Surrogate-model predictions for known or invented materials (not calculations)

crystal & space group & method & result \\
\hline
Au16H13Cl4N & P-1 & ML-r2SCAN+rVV10 shifted to the HSE06 gap & limiting efficiency of a 0.5-micrometre-thick solar cell based on the direct absorption spectrum 16.6 % \\
LaScAuSi3 & Fmmm & ML-r2SCAN & figure of merit ρ0λ 30.8 ×10⁻¹⁶ Ω m² \\
scheelite-type samarium vanadate & - & ML-r2SCAN & polaron effective mass mp* (holes) 8.9 m0 \\
Sc15Nb2In10Ge6Ir9 & C222 & ML-r2SCAN & crystal binding energy relative to isolated atoms 5.23 eV per atom \\